Estimates, from a fitted model

# ML-estimated volume per atom [Å³]; ML-estimated bulk modulus [GPa]
EuSi9Co2 is 15.41 120
Al4Si0.99Sn0.01C4 is 11.19 182
C7H6MnFN2O is 10.62 23.1
Sr5Ga3 is 36.1 25.5
rhombohedral KFC2O2 (No. 148) is 14.63 16.2
H2In3Se2 is 22.3 23.4
Hf3Hg9Se19Sn2 is 26.4 38.9
V11Co2Se8 is 15.85 93
VH3Sn2CO3Cl2 is 15.40 28.0
Ga2CoO6 is 10.68 135
Cl6H7P2 is 17.88 6.5
SmMnSbS is 24.5 54
Sr3Ge3Cl2 is 27.3 41.0
Ba2YbB2O6Br is 15.94 71
CsCa3SbO6 is 15.22 91
hexagonal Te2NiP6 (No. 189) is 20.0 54